1. α-Ti3AlC2(0001)/monoclinic As2S3(010) interface: ML-r²SCAN+rVV10 with HSE06 band edges (remark: this method failed a lab check) Ec − EF at the interface 1.65 eV